Estimates, from a fitted model

For each compound: ML-estimated Debye temperature θ_D [K]; ML-estimated volume per atom [Å³]; ML-estimated bulk modulus B [gigapascals]; ML-estimated melting temperature [K]; ML-estimated shear modulus [gigapascals]
Ni₂Al₉Ba is 429, 18.22, 80, 1300, 50.0
NaEuN is 279, 19.68, 51, 1300, 28.8
PdAl8GeRu4 is 424, 14.54, 160, 1700, 82
CdCl is 160, 25.8, 23.1, 680, 9.8
Al₃Mn₄Si is 531, 13.15, 119, 1500, 80
Ga5Nb6 (Immm) is 405, 16.52, 167, 1900, 94
AgDyGe₄Mg₆ is 360, 20.4, 61, 1300, 44.1
SrF₂Pd₅ is 269, 15.44, 117, 1400, 39.5
LuGe₂Mo₂ (I4/mmm, No. 139) is 321, 17.41, 145, 1900, 67
LaSr0.33Ba0.67NiO4 is 363, 13.71, 122, 1800, 60
F (Im3̄m, No. 229) is 157, 15.47, 3.93, 76, 3.56
Cs2N3 is 138, 27.1, 14.1, 610, 6.7
Ta₅Pd is 263, 17.42, 213, 2300, 78
LuSn3 is 181, 24.9, 60, 1100, 17.7
SSeHf is 209, 23.6, 37.4, 1700, 25.9
GdMo6Sn6 is 345, 19.60, 133, 1700, 78
Sr₂Sc₃As₂O₂ is 335, 19.27, 80, 2000, 48.0
TmOSi is 419, 16.44, 116, 2000, 72
IrHf₂ (I4/mcm, No. 140) is 187, 19.43, 150, 2200, 43.1
Mn₂EuSi₂ is 390, 17.89, 74, 1600, 63
CuAl₇La₄ is 337, 22.8, 68, 1400, 41.3
PrBe₁₃ is 890, 9.96, 111, 2000, 117
Ni₂O is 391, 10.00, 179, 1500, 56
Sr₂CuTe₀.₅₄W₀.₄₆O₆ is 396, 12.49, 131, 1800, 58